Q: What does ML-r²SCAN0 give for K2ZnZr2F12·6H2O [P21/c]?
A: The heat of formation is -2.41 eV/atom.